# Predictions of a model fitted to DFT (not first-principles results)

We ran ML-r2SCAN on LiGd₄H₃Cl₈ (space group Pm, No. 6) and found that its formation energy from the elements is -2.01 eV atom⁻¹.
We ran ML-r2SCAN on SbCu₂VO₆ (space group P-1, No. 2) and found that its formation energy from the elements is -1.51 eV atom⁻¹.
We ran ML-PBEsol on Hf₂Ti₃NbPd₄ (space group C2/m, No. 12) and found that its formation energy from the elements is -0.43 eV atom⁻¹.
When Zr₄MnNiAs₂ (space group Pm, No. 6) is calculated with ML-r2SCAN, the formation energy from the elements is -0.82 eV atom⁻¹.